Output of a DFT surrogate for materials that may not exist.

Task: estimate the ML-r2SCAN+rVV10 result for trigonal PtAu2Bi6 (P-31m).
Answer: bulk modulus 75 GPa

Task: estimate the ML-HSE result for rhombohedral Bi2(B3H2O6)3·6H2O (R32).
Answer: estimated band gap 2.45 eV

Q: What does an ML model of a learned potential give for amorphous Sc0.51Si0.39Ta0.1OxNy (N/(N+O) = 0.36)?
A: The density is 4.03 g/cm³.

Q: What does ML-r²SCAN give for Ge/Ru site exchange in orthorhombic Y2Ru3Ge5 (Ibam) (charge: 0)?
A: The energy to exchange two nearby atoms is 2.32 eV.

Task: estimate the ML-RPBE result for monoclinic Sr9MnPo2Pd3(1 1 2) surface (C2).
Answer: adsorption energy of CO by RPBE -1.00 eV

Task: estimate the ML-r2SCAN+rVV10 with HSE06 band edges result for the NbN (100)/ML SnSe junction (remark: this method failed a lab check).
Answer: electron barrier 0.33 eV

Task: estimate the ML-r2SCAN+rVV10 result for amorphous Zn0.86Ge0.14O1.14 (remark: a learned potential made the glass).
Answer: density 5.34 g/cm³

Q: What does ML-r2SCAN+rVV10 give for amorphous La44Ni34Zr22 oxynitride with 16% N (remark: a learned potential made the glass)?
A: The formation energy is -2.86 eV/atom.

Task: estimate the ML-HSE06 + spin-orbit coupling result for ZnSe/GaAs0.9375P0.0625 on GaAs(001) (remark: this method failed a lab check).
Answer: electron barrier from the first layer into the second -0.08 eV

Task: estimate the ML-r2SCAN with hybrid band edges result for amorphous Ti1O1.45P0.36 on SiGe (remark: a learned potential made the glass; this method failed a lab check).
Answer: electron barrier 0.73 eV

Task: estimate the ML-r2SCAN+rVV10 with HSE06 band edges result for an Al atom occupying a Sr lattice site (Al_{Sr}) in monoclinic Sr2ZnBiP (P2_1/m) (remark: further charges may be stable).
Answer: transition level above valence band (+1/0) 0.58 eV

Task: estimate the ML-r2SCAN+rVV10 result for amorphous B2O3-WO3-P2O5-Bi2O3 (35.2 mol% B2O3, 19.2 mol% P2O5 and 5.6 mol% Bi2O3, balance WO3) (remark: a learned potential made the glass).
Answer: formation energy -2.30 eV/atom